# Surrogate-model predictions for real and hypothetical materials (not first-principles results)

ML-r²SCAN+rVV10 run on Ga(010)/Sr2TiO4(001) (K2NiF4 structure) (remark: this method failed a lab check) finished: work of separation = 0.96 J m-2
ML-r²SCAN+rVV10 run on pyrite CuS2(110)/cubic La2O3(110) interface (remark: this method failed a lab check) finished: work of separation = 0.97 J m-2
an ML model of the study of adsorption in HSE06 (starting from r²SCAN's structures) run on Sc2O3 (Pmma), (100) surface finished: CO adsorption energy (HSE06) = -0.25 eV
ML-r²SCAN+rVV10 run on CrVB (Cmcm), (111) surface finished: electron work function = 4.88 eV
ML-r²SCAN+rVV10 run on C6Cl8TiN8S4 (Pnnm) finished: electron effective mass = 11.4 m0
ML-r2SCAN meta-GGA run on PbY2ZrO6 (R3) finished: ΔE_f = -3.24 eV atom⁻¹
ML-r²SCAN with HSE06 band edges run on Sn2N2Se (Amm2), Al dopant on a Sn site (Al_{Sn}) (remark: further charges may be stable) finished: (0/-1) charge transition level above the VBM = 0.31 eV
ML-r²SCAN+rVV10 run on Ta–Ag–Se glass (31 at.% Ta, 7 at.% Ag and 62 at.% Se) (remark: a learned potential made the glass) finished: E-modulus = 44.8 GPa
ML-r2SCAN meta-GGA run on BaNd2Os3Si9 (F-43m) finished: shear modulus μ = 69 GPa
ML-r2SCAN meta-GGA run on amorphous SiO2/HfO2 with an oxide layer of 50% Al and 50% P (remark: a learned potential made the glass; this method failed a lab check; the HfO2 is largely crystalline) finished: ΔV_T = -0.103 V
ML-r²SCAN with HSE06's shift run on Si-Zn-O-N glass (cation ratio Si:Zn = 59:41, N/(N+O) = 0.55) (remark: a learned potential made the glass; this method failed a lab check) finished: predicted Tauc band gap = 3.73 eV
ML-RPBE run on VRuSi (Pnma), (101) surface finished: DFT-RPBE CH3 adsorption energy = 0.20 eV